At the ML-DFT (r2SCAN) level, SiBPN₄ in R3 shows a clamped-ion dielectric permittivity ε(∞) of 3.76.